Surrogate-model predictions

ML-estimated r²SCAN+rVV10 run on cubic Pt(110)/cubic TiC(100) finished: work of separation W_sep = 3.3 J/m2
ML-estimated r²SCAN+rVV10 run on tetragonal V3B2(201)/orthorhombic CaZrO3(100) (remark: this method failed a lab check: work of separation) finished: work of separation W_sep = 2.6 J/m2
ML-estimated r²SCAN+rVV10 run on tetragonal SrNb4O6(001)/cubic ThTe(100) finished: work of separation W_sep = 2.5 J/m2
ML-estimated r²SCAN+rVV10 run on hexagonal Mg(0001)/cubic K3OI(100) (remark: this method failed a lab check: work of separation) finished: work of separation W_sep = 1.01 J/m2
ML-estimated r²SCAN+rVV10 run on orthorhombic YSi(001)/orthorhombic MgGeN2(100) (remark: this method failed a lab check: work of separation) finished: work of separation W_sep = 2.4 J/m2
ML-estimated r²SCAN+rVV10 run on Pd(111)/ScN(001) stack (remark: this method failed its lab check) finished: work of separation W_sep = 2.16 J/m2
ML-estimated r²SCAN+rVV10 run on hexagonal Re(0001)/rhombohedral GaF3(10-14) (remark: this method failed a lab check: work of separation) finished: work of separation W_sep = 1.33 J/m2
ML-estimated r²SCAN+rVV10 run on cubic DyH2(111)/orthorhombic YSi(010) finished: work of separation W_sep = 1.37 J/m2
ML-estimated r²SCAN+rVV10 run on cubic YH2(111)/cubic YPt2(100) finished: work of separation W_sep = 2.2 J/m2
ML-estimated r²SCAN+rVV10 run on Fm-3m Rh(111) on C2/m Nb6C5(11-1) finished: work of separation W_sep = 4.19 J/m2
ML-estimated r²SCAN+rVV10 run on P63/mmc Re(0001) on Fd-3m Lu2Ti2O7(110) (remark: this method failed a lab check: work of separation) finished: work of separation W_sep = 1.19 J/m2
ML-estimated r²SCAN+rVV10 run on Cmcm HfGe2(001) on I-42d AgAlTe2(110) (remark: this method failed a lab check: work of separation) finished: work of separation W_sep = 0.83 J/m2
ML-estimated r²SCAN+rVV10 run on cubic ZrMo2(111)/tetragonal YSi2(103) finished: work of separation W_sep = 3.99 J/m2
ML-estimated r²SCAN+rVV10 run on cubic ScN(100)/hexagonal CuScO2(10-10) finished: work of separation W_sep = 1.26 J/m2
ML-estimated r²SCAN+rVV10 run on Au(001)/ZnO(10−10) stack (remark: this method failed a lab check: a work of adhesion's change between two substrates) finished: work of separation W_sep = 1.28 J/m2
ML-estimated r²SCAN+rVV10 run on hexagonal ZrB2(11-20)/cubic Pb(110) finished: work of separation W_sep = 2.04 J/m2